| Compound | Method | Remark | Static dielectric constant |
|---|---|---|---|
| a-(P2O5)0.562(CaO)0.375(MgO)0.062 | ML-r2SCAN | a learned potential made the glass | 6.21 |
| glassy gallium-arsenic-selenium (38 at.% Ga, 15 at.% As and 47 at.% Se) | ML-r2SCAN | a learned potential made the glass | 12.3 |
| glassy Si21.2B10.8Al8O39N21 | ML-r2SCAN | a learned potential made the glass | 5.71 |
| glassy boron-carbon-nitrogen (47 at.% B, 45 at.% C and 8 at.% N, density 3.109 g/cm³) | ML-r2SCAN | a learned potential made the glass | 13.2 |